Values estimated by a neural network for known or invented materials (not first-principles results).

[ML-DFT (r2SCAN)] Na4 Nb1 O6 Y1 in C2: valence-band hole effective mass = 6.3 m₀
[ML-hybrid DFT (HSE06)] Cs1 Cu1 Hg1 S2 in Cmme: electronic dielectric constant = 4.64
[ML-r²SCAN+rVV10] hexagonal CdSe(11-20) grown on hexagonal Y5Ge3(0001) (remark: this method failed a lab check): ideal work of separation = 2.03 J/m^2
[ML-hybrid DFT (HSE06)] C3H9B3F9N3Si3 in R3c: predicted energy band gap = 7.79 eV